The ML-estimated enthalpy of formation of PaH$_{5}$ lies near -0.19 eV/atom.